ML estimates for materials that may not exist

At the ML-r²SCAN level, Zn2AuIn4 (R-3m) shows a predicted band gap of 0.00 eV.